ZnBeTe2 (space group Pmn21), Pd on Zn's site by ML-DD-RSH-CAM (remark: further charges may be stable) => acceptor ionization energy (0/−1) 1.13 eV
Ca3Sc2N3 (space group #139), (114) slab by ML-r²SCAN => electron work function 2.66 eV
LiSn2N3 (space group #36) by ML-evGW0 => estimated band-gap energy 2.22 eV
amorphous Si65Ca25Y10 oxynitride with 47% N by ML-r2SCAN with HSE06's shift (remark: a learned potential made the glass; this method failed a lab check) => estimated optical band gap (Tauc) 4.82 eV
bilayer LuPS4 by ML-r2SCAN+rVV10 (remark: this method failed a lab check) => interlayer separation energy 0.228 J/m²
a-Ho0.6Al0.4O1.5/4H-SiC heterojunction by ML-r2SCAN with hybrid band edges (remark: a learned potential made the glass; this method failed a lab check; 4f levels left out) => conduction band offset of Ho0.6Al0.4O1.5 with respect to 4H-SiC 0.52 eV
InRh(OH)2F4 (space group #74) by ML-GW (G0W0 from r2SCAN) => estimated band-gap energy 4.09 eV
Al(SO4)(OH) (space group #15), (11-1) slab, from the bulk band edges by ML-r²SCAN => ionization potential 8.81 eV
LaS/diamond(001) stack by ML-r2SCAN with HSE06 band edges (remark: this method failed a lab check) => E_c − E_F at the interface 4.28 eV
Ba6Np3Al4Os3O24 (space group Pm) by ML-HSE => estimated band-gap energy 1.18 eV
NiB/O-terminated diamond(111) stack by ML-r2SCAN with HSE06 band edges (remark: this method failed a lab check) => E_c − E_F at the interface 3.24 eV
MgI2(0001)/BaAgP(0001) by ML-r2SCAN+rVV10 with HSE06 band edges => valence band offset of MgI2 with respect to BaAgP -4.23 eV
YScO2(O2) (space group #74), (001) slab, from the bulk band edges by ML-HSE => ionization potential 7.10 eV
SrBi2O4 (space group #139) by ML-HSE => estimated band-gap energy 1.07 eV
amorphous Al59Si38La3 oxynitride with 15% N by ML-HSE (remark: a learned potential made the glass) => estimated band gap (tail states included) 4.60 eV
XeF4(10-2)/Ge3N4(10-10), coincidence cell 2 by ML-r2SCAN+rVV10 with HSE06 band edges => valence band offset of XeF4 with respect to Ge3N4 -1.17 eV
Rh(111)/single-layer PdSe2 by ML-r2SCAN+rVV10 => ideal work of separation (unrelaxed) 2.66 J/m²
LaMn9Al4 (space group #140) by ML-r²SCAN => unscreened plasma frequency 1.50 eV
CrPdSb (space group #129) by ML-r²SCAN => formation energy per atom -0.25 eV per atom
Cs2KPaS4 (space group #10) by ML-r2SCAN+rVV10 => shear modulus 16.6 GPa
AcBr3(10-11)/P(010) by ML-r2SCAN+rVV10 with HSE06 band edges => valence band offset of AcBr3 with respect to P -3.01 eV
BaCaSn2Te2O12 (space group #149) by ML-r²SCAN => total (electronic + ionic) dielectric constant 9.0
a-Ta0.7Dy0.3O2.2/4H-SiC heterojunction by ML-r2SCAN with hybrid band edges (remark: a learned potential made the glass; this method failed a lab check; 4f levels left out) => conduction band offset of Ta0.7Dy0.3O2.2 with respect to 4H-SiC 0.32 eV
Mg2As3TiS8 (space group P3m1) by ML-r²SCAN => compression modulus 33.1 GPa